Machine-learning estimates, not calculations

compound  symmetry  system  functional  result
monoclinic Ga2O3  -  Ni–Si complex (Ni_i–Si_Ga)  ML-predicted DFT-HSE06  binding energy (positive if they attract) (Si_Ga(+1) + Ni_i(+1) → Si_Ga–Ni_i(+2)) -0.49 eV
HfO2  Pca21  O on Hf's site next to interstitial Be  ML-predicted DFT-HSE06  binding energy (positive if they attract) (O_Hf(-5) + Be_i(0) → O_Hf–Be_i(-5)) 2.46 eV
MgO  -  Co–Al complex (Co_i–Al_Mg)  ML-predicted DFT-HSE06  binding energy (positive if they attract) (Fermi level at mid-gap) -0.26 eV
sinoite (Si2N2O)  -  vacancy–N complex (Vac_Si–N_O)  ML-predicted DFT-HSE06  binding energy (positive if they attract) (N_O(-1) + v_Si(0) → N_O–v_Si(-1)) 1.84 eV